Rough figures, taken from calculations and perturbed at random

{"formula": "α-quartz SiO2", "case": "complex of C at a Si site and a Sn atom occupying a Si site", "xc": "approximate HSE06", "remark": "the host may rearrange around C_Si–Sn_Si(-1)", "0/-1 level, VBM-referenced [eV]": 6.07}
{"formula": "hexagonal GaN", "case": "nearest-neighbor pair of Fe on the Ga site and C substituting for Ga", "xc": "approximate HSE06", "pair binding energy (C_Ga(+1) + Fe_Ga(0) → C_Ga–Fe_Ga(+1)) [eV]": -0.04}
{"formula": "ZnSe", "sg": "F-43m", "case": "migration of interstitial Ru, zinc-blende, charge 0, unpaired electrons: 2", "xc": "approximate r2SCAN", "activation energy for migration (in all three dimensions) [eV]": 0.79}
{"formula": "HfZrO4", "sg": "Pc", "case": "first-neighbour pair formed by a single H interstitial and a single Mg atom replacing Hf, an ordered alloy", "xc": "approximate HSE06", "remark": "the host may rearrange around Mg_Hf–H_i(+2); a lower state of Mg_Hf–H_i(+2) may be missing; the host may rearrange around Mg_Hf(+1); a lower state of Mg_Hf(+1) may be missing", "energy lowering upon pairing, Mg_Hf(+1) + H_i(+1) → Mg_Hf–H_i(+2) [eV]": 0.64}
{"formula": "monoclinic HfO2", "case": "nearest-neighbor pair of W at a Hf site and C at an O site", "xc": "approximate HSE06", "remark": "some electrons of C_O–W_Hf(-4) may be the host's own; C_O–W_Hf can rearrange into a lower defect", "-3/-4 thermodynamic level (from VBM) [eV]": 5.76}
{"formula": "beta-Ga2O3", "sg": "C2/m", "case": "F substituting for O paired with Fe at a Ga site", "xc": "approximate HSE06", "binding energy for all-neutral constituents [eV]": 1.07}
{"formula": "monoclinic ZrO2", "case": "C on O's site next to Nb on Zr's site", "xc": "approximate HSE06", "binding energy of the pair in charge state -1 [eV]": 1.05}
{"formula": "bixbyite Y2O3", "case": "nearest-neighbor pair of N in place of one O atom and Hf at an Y site", "xc": "approximate HSE06", "transition level above valence band (+3/+1) [eV]": 2.03}
{"formula": "4H-SiC", "sg": "P63mc", "case": "nearest-neighbour pair of the F-on-C substitution and interstitial F", "xc": "approximate HSE06", "E_C − ε(+1/0) [eV]": 0.04}
{"formula": "wurtzite AlN", "sg": "P63mc", "case": "nearest-neighbor pair of a vacant Al site and Ca replacing an Al atom", "xc": "approximate HSE06", "remark": "Ca_Al–v_Al(-4) may not be converged; Ca_Al–v_Al can rearrange into a lower defect", "ε(-3/-4) above the valence band maximum [eV]": 2.89}
{"formula": "c-Si", "case": "single In atom replacing Si and a single Ga atom replacing Si side by side", "xc": "approximate HSE06", "binding energy (positive if they attract) (Ga_Si(-1) + In_Si(0) → Ga_Si–In_Si(-1)) [eV]": 0.34}
{"formula": "α-Al2O3", "case": "N_O-V_O pair", "xc": "approximate HSE06", "location of ε(+2/+1) above the valence band edge [eV]": 1.69}
{"formula": "rhombohedral LaAlO3", "case": "nearest-neighbor pair of a missing aluminum atom and nitrogen at an oxygen site", "xc": "approximate HSE06", "transition level for +1/-3 relative to the VBM [eV]": 2.4}
{"formula": "bulk 2H-MoS2", "case": "complex of a H atom at an interstitial site and a H interstitial", "xc": "approximate HSE06", "binding energy (positive if they attract) (Fermi level at mid-gap) [eV]": 1.72}
{"formula": "zinc-blende InP", "case": "Au_i [+1]", "xc": "approximate r2SCAN", "diffusion barrier (in all three dimensions) [eV]": 0.87}